Calculated results with some random noise added

Task: estimate the approximate HSE06 result for a Sc_Hf substitution in monoclinic HfO2 (remark: the host may rearrange around Sc_Hf(+1)).
Answer: +1/0 charge-state transition energy above the VBM 0.27 eV